Q: What does ML-DFT (r2SCAN) give for a Zr3Co/β-Ga2O3(100) Schottky junction?
A: The interface energy is -3.97 J/m^2.

Q: What does ML-DFT (r2SCAN) give for ErPt2 on InP(001)?
A: The interface energy is 0.29 J/m^2.

Task: estimate the ML-DFT (r2SCAN) result for a LaPt5/AlP(001) Schottky junction.
Answer: interface energy 0.34 J/m^2

Q: What does ML-DFT (r2SCAN) give for YSi on CdSe(000-1)?
A: The interface energy is -1.38 J/m^2.

Q: What does ML-DFT (r2SCAN) give for an YAu/6H-SiC(0001) Schottky junction?
A: The interface energy is 1.49 J/m^2.

Q: What does ML-DFT (r2SCAN) give for a La/GaAs(001) Schottky junction?
A: The interface energy is -3.93 J/m^2.

Task: estimate the ML-DFT (r2SCAN) result for a HfSi/O-terminated diamond(110) Schottky junction.
Answer: interface energy -2.93 J/m^2

Task: estimate the ML-DFT (r2SCAN) result for a Pd5B2/4H-SiC(0001) Schottky junction.
Answer: interface energy 1.28 J/m^2

Q: What does ML-DFT (r2SCAN) give for a Ti2AlC/4H-SiC(000-1) Schottky junction?
A: The interface energy is -1.09 J/m^2.

Q: What does ML-DFT (r2SCAN) give for an Au3Cu/InP(110) Schottky junction?
A: The interface energy is 0.55 J/m^2.

Q: What does ML-DFT (r2SCAN) give for CuSe2 on 6H-SiC(000-1)?
A: The interface energy is 1.12 J/m^2.

Task: estimate the ML-DFT (r2SCAN) result for Rh on AlN(10-10).
Answer: interface energy 2.66 J/m^2